Estimates, from a fitted model

For each compound: ML-estimated band-gap energy [eV]; ML-estimated shear modulus [GPa]
C0.985Si0.015: 5.2 504
TlIn0.85K0.15Se2: 1.5 13.9
Ag2Mo0.8O4W0.2: 3.3 11.7
Cs3Sb0.41Bi1.59Br9: 2.5 7.2
sodium manganese oxide (Na2Mn3O4): 3.0 42.1
Cs2Ge3Bi2S10: 2.1 12.9
GdCdAgS3: 2.4 24.0
NNaZn: 1.4 53
aluminum zinc indium selenide (AlZn5InSe8): 2.5 24.3
zinc manganese aluminum sulfide (Zn9MnAl6S20): 3.6 27.9
EuHgGeS4: 2.3 19.4
Sr0.02Ba1.98ScSbO6: 4.2 100
rubidium cesium lead iodide (Rb0.35Cs0.65PbI3): 1.9 6.3
SrLa2Te5O14: 3.8 26.2
Hg3AsSe4Cl (P6_3mc): 2.1 13.4
calcium metaplumbate: 2.3 58
YbBr2.94Cl0.06: 3.3 9.3
Bi2PtSe1.6O2.4 (P4/ncc): 0.59 30.2
hafnium tantalum selenide (Hf0.9566Ta0.0503Se2) (P-3m1): 1.1 23.8
Al2Li4Rb2GeS8: 3.6 16.0
CdSiN2: 3.2 92
barium scandium silver sulfide (BaScAgS3) (Cmcm): 2.2 32.6
Cs2P2PdO6: 3.0 14.3
strontium magnesium zinc arsenide (SrMgZnAs2) (P-3m1): 1.4 37.6
Bi0.95Sb0.05Br3: 2.6 6.9
Al0.01Fe0.99AsS: 0.15 118
Ge0.28Ca0.72Te: 1.6 23.5
iron cobalt molybdenum oxide (FeCoMo3O8): 1.1 60
Cu1.88Ag0.12ZnSnS4: 1.5 28.8
magnesium manganese telluride (Mg0.9Mn0.1Te): 3.1 14.8
barium magnesium vanadium oxide (Ba2MgV2O8): 3.5 38.9
Al0.3In0.7As0.76Sb0.24: 0.8 29.6